Estimated by a model fitted to DFT

When calcium(111) [Fm-3m] on a gadolinium aluminate (110) [Pnma] substrate is calculated with ML-estimated r²SCAN+rVV10 (remark: this method failed a lab check: work of separation), the ideal work of separation is 1.35 J/m2. We ran ML-estimated r²SCAN+rVV10 on titanium carbide (100) [Fm-3m] on a ThGe(100) [Fm-3m] substrate and found that its ideal work of separation is 2.36 J/m2. When platinum manganese (101) [P4/mmm] on a strontium dialuminate (100) [C2/c] substrate is calculated with ML-estimated r²SCAN+rVV10 (remark: this method failed a lab check: work of separation), the ideal work of separation is 0.88 J/m2. When Im-3m Li(111) on Fm-3m ThGe(100) is calculated with ML-estimated r²SCAN+rVV10, the ideal work of separation is 1.4 J/m2. When dinickel boride (211) [I4/mcm] on a tin sesquisulfide (001) [Pnma] substrate is calculated with ML-estimated r²SCAN+rVV10 (remark: this method failed a lab check: work of separation), the ideal work of separation is 1.34 J/m2. When copper cadmium tin sulfide (001) [I-42m] on a strontium selenide (100) [Fm-3m] substrate is calculated with ML-estimated r²SCAN+rVV10, the ideal work of separation is 0.49 J/m2. When erbium(0001) [P6₃/mmc] on a platinum silicide (100) [Pnma] substrate is calculated with ML-estimated r²SCAN+rVV10, the ideal work of separation is 4.07 J/m2. We ran ML-estimated r²SCAN+rVV10 on I4/mmm WSi2(001) on Fm-3m KH(100) (remark: this method failed a lab check: work of separation) and found that its ideal work of separation is 0.67 J/m2. When Th₃Sb₄(110) [I-43d] on a ScPtSb(110) [F-43m] substrate is calculated with ML-estimated r²SCAN+rVV10, the ideal work of separation is 1.78 J/m2. When copper aluminum ditelluride (103) [I-42d] on a calcium magnesium nitride (0001) [P-3m1] substrate is calculated with ML-estimated r²SCAN+rVV10, the ideal work of separation is 0.62 J/m2. When YbPd(111) [Pm-3m] on a uranium trioxide (100) [Pm-3m] substrate is calculated with ML-estimated r²SCAN+rVV10 (remark: this method failed a lab check: work of separation), the ideal work of separation is 2.51 J/m2. We ran ML-estimated r²SCAN+rVV10 on Pm-3m RuAl(100) on P6/mmm ScB2(11-20) and found that its ideal work of separation is 5.85 J/m2. We ran ML-estimated r²SCAN+rVV10 on Fd-3m ZrMo2(111) on F-43m InSb(111)B (remark: this method failed a lab check: work of separation) and found that its ideal work of separation is 3.27 J/m2. When TaNi₂(001) [I4/mmm] on a Ti₂AlC(0001) [P6₃/mmc] substrate is calculated with ML-estimated r²SCAN+rVV10, the ideal work of separation is 4.92 J/m2. We ran ML-estimated r²SCAN+rVV10 on indium(110) [I4/mmm] on a cadmium diphosphide (100) [Pna2₁] substrate (remark: this method failed a lab check: work of separation) and found that its ideal work of separation is 0.8 J/m2. When the nickel monoaluminide (110)/magnesium gallate (001) (spinel type) interface is calculated with ML-estimated r²SCAN+rVV10 (remark: this method failed a lab check: a work of adhesion's change between two substrates), the ideal work of separation is 0.82 J/m2. When molybdenum disilicide (101) [I4/mmm] on a tungsten carbide (10-10) [P-6m2] substrate is calculated with ML-estimated r²SCAN+rVV10, the ideal work of separation is 3.8 J/m2. When zinc indium selenide (100) [I-4] on a magnesium aluminate (100) [Fd-3m] substrate is calculated with ML-estimated r²SCAN+rVV10, the ideal work of separation is 1.12 J/m2. When Fm-3m ThN(111) on Pmn21 TaIrTe4(001) is calculated with ML-estimated r²SCAN+rVV10, the ideal work of separation is 2.08 J/m2. We ran ML-estimated r²SCAN+rVV10 on Fm-3m Cu(100) on Pnma GdGaO3(100) (remark: this method failed a lab check: work of separation) and found that its ideal work of separation is 1.35 J/m2. When V₃Sn(110) [Pm-3n] on a NbRh₃(111) [Pm-3m] substrate is calculated with ML-estimated r²SCAN+rVV10, the ideal work of separation is 5.08 J/m2. When vanadium phosphide (10-10) [P6₃/mmc] on a TiW(110) [Fd-3m] [bcc (110)] substrate is calculated with ML-estimated r²SCAN+rVV10, the ideal work of separation is 3.92 J/m2. When potassium iodide (100) [Fm-3m] on a Sr₃SiO(010) [Pnma] substrate is calculated with ML-estimated r²SCAN+rVV10, the ideal work of separation is 0.47 J/m2. When SrMg₂Bi₂(0001) [P-3m1] on a SrIn₂P₂(0001) [P6₃/mmc] substrate is calculated with ML-estimated r²SCAN+rVV10, the ideal work of separation is 1.07 J/m2.